Estimated by a model fitted to DFT

formula	method	remark	W_sep [J m-2]
Mg (0001)/CuAl2-structured Ni₂B (101)	estimated r2SCAN+rVV10	this method has passed no lab check, and failed one on pairs that react	2.95
tetragonal Ba₃SiO₅ (110)/monoclinic GdTaO₄ (001) interface	estimated r2SCAN+rVV10	-	1.86
Fm-3m Ag(110) on Fddd TiSi2(010)	estimated r2SCAN+rVV10	-	1.93
hexagonal Tl (0001)/rhombohedral Ca₂Pt₃O₈ (0001) interface	estimated r2SCAN+rVV10	this method failed a lab check: work of separation	1.08
Pm-3m RbHgF3(100) on P-3m1 Ho2O2Se(0001)	estimated r2SCAN+rVV10	-	1.28
Cmcm NbB(001) on Fm-3m Co(111)	estimated r2SCAN+rVV10	-	4.18
trigonal CaMg₂Sb₂ (0001)/rhombohedral Ba₂PCl (0001) interface	estimated r2SCAN+rVV10	-	0.46
cubic Fe₃Al (110)/tetragonal Bi₂O₂Se (103) interface	estimated r2SCAN+rVV10	this method failed a lab check: work of separation	2.03
cubic LaRu₂ (100)/orthorhombic Ru₅Si₃ (010) interface	estimated r2SCAN+rVV10	-	3.85
cubic MgAu (110)/cubic TmAu (110) interface	estimated r2SCAN+rVV10	-	2
orthorhombic BiTi₈O₇ (010)/hexagonal MoP (101̄1) interface	estimated r2SCAN+rVV10	-	2.73
Pmn21 TaIrTe4(001) on Pmn21 Cu2MgSiSe4(010)	estimated r2SCAN+rVV10	this method failed a lab check: work of separation	0.4
hexagonal ScB₂ (101̄1)/cubic CdSe (100) interface	estimated r2SCAN+rVV10	this method failed a lab check: work of separation	1.26
cubic Cu₁₅Si₄ (100)/cubic ThSe (100) interface	estimated r2SCAN+rVV10	-	2.06
Cu₃Au (111)/α-MoB-structured MoB (110)	estimated r2SCAN+rVV10	this method has passed no lab check, and failed one on pairs that react	3.04
Ti (0001)/ZrO₂ (111) (baddeleyite type)	estimated r2SCAN+rVV10	this method failed a lab check: a work of adhesion's change between two substrates	2.8
P63/mcm Nb5N6(10-10) on P21212 Pd7Se4(100)	estimated r2SCAN+rVV10	-	2.96
cubic LaBi (100)/tetragonal Nb₄N₅ (100) interface	estimated r2SCAN+rVV10	-	1.13
rhombohedral IrF₃ (101̄1)/orthorhombic ZnO₂H₂ (101) interface	estimated r2SCAN+rVV10	-	1.26
hexagonal Sm (0001)/cubic ScPt (110) interface	estimated r2SCAN+rVV10	-	2.51
cubic ScAl₃ (111)/cubic NiMnSb (100) interface	estimated r2SCAN+rVV10	-	2.94
Fm-3m ScS(100) on Pmmn Ag3Sn(100)	estimated r2SCAN+rVV10	-	1.01
P-43m Cu3TaSe4(100) on Fm-3m NdN(100)	estimated r2SCAN+rVV10	-	1.15
tetragonal Nb₄N₅ (100)/rhombohedral Ni₃Se₂ (101̄1) interface	estimated r2SCAN+rVV10	-	1.48